Estimates, from a fitted model

ML-estimated Debye temperature [K]
RbVBr₄: 123
KLu(WS₄)₂: 175
Al₁.₀₁Co₀.₄₉₅Re₀.₁₄₈₅Ru₀.₃₄₆₅: 504
Ni₀.₇₈Cr₀.₂₂: 470
Ho₂B₄W₃ [P2₁/c]: 430
Ca₁₁Rh₄O₂₄: 458
V₃Ir₀.₄₅Co₀.₅₅: 493
Cd₀.₀₃Ca₀.₉₇O: 622